Machine-learning estimates, not calculations

## monoclinic HfO2, C_Hf-In_Hf pair
estimated HSE06 results
remark: shallow levels aren't counted
ε(+1/0) − E_V: 0.78 eV

## 4H-SiC in P63mc, Te at a site normally held by C paired with Ge on the Si sublattice at nearest-neighbour distance
ML-estimated HSE06 results
remark: shallow levels aren't counted
position of the +2/0 level above the VBM: 2.38 eV